MnAgZn4 (P4/mmm)
functional: ML-r2SCAN
plasma frequency: 6.4 eV

Ga2 Mn4 S12 Ta6 Te1 (P1)
functional: ML-r2SCAN+rVV10
shear modulus: 33 GPa

melt-quenched amorphous Hf₀.₆₆Ti₀.₃₄Ox
functional: ML-r2SCAN+rVV10
remark: a learned potential made the glass
density: 7.7 g/cm³

ScRh/Si (100) stack, with interfacial Ag
functional: ML-r2SCAN
interface energy: 0.6 J/m²

Cu1 Se7 Si1 Tb3 (P6₃), substitutional zirconium impurity at the terbium site (Zr_Tb)
functional: ML-HSE06
remark: further charges may be stable; 4f levels left out
transition level above valence band (+1/0): 1.6 eV

I2 N2 Sr1 (C2/m)
functional: ML-r2SCAN
shear modulus: 4.4 GPa

Li impurity in Rh at T = 700 K
functional: ML-r2SCAN
free energy of segregation to grain boundaries: -0.3 eV

YTiIr (Pnma), (001) surface
functional: ML-r2SCAN
work function: 2.9 eV

Mn3 Nb1 (Cmcm)
functional: ML-r2SCAN+rVV10
predicted band gap: 0.0 eV

melt-quenched amorphous Ge₀.₄₅Si₀.₃₁Se₀.₂₄
functional: ML-r2SCAN with HSE06's shift
remark: a learned potential made the glass; this method failed a lab check
predicted Tauc gap: 0.9 eV

Ge2 Lu2 O7 (P-1), (3-10) face
functional: ML-BEEF-vdW, on RPBE's structures
adsorption energy of CH3 by BEEF-vdW: 0.9 eV

R-3m AgInO2(01-12) on I41/amd HfSiO4(100)
functional: ML-r2SCAN+rVV10 with HSE06 band edges
valence offset (film less substrate): 1.9 eV

Al₀.₀₆₂₅In₀.₉₃₇₅P–AlSb₀.₁₈₇₅As₀.₈₁₂₅ heterointerface, strained to InP (001)
functional: ML-HSE06 with spin–orbit coupling
remark: this method failed a lab check
electron barrier from the first layer into the second: 0.3 eV

R-3m BaGeF6(10-10) on P4/mbm KAlF4(001)
functional: ML-r2SCAN+rVV10
remark: this method failed a lab check
work of separation: 0.3 J/m²

TiAl/AlAs (001) stack
functional: ML-r2SCAN
interface energy: 0.7 J/m²

AgInO₂ (01-12) [R-3m] on a Cu₂ZnSnS₄ (001) [I-4] substrate, coincidence cell 3
functional: ML-r2SCAN+rVV10
remark: this method failed a lab check
work of separation: 1.0 J/m²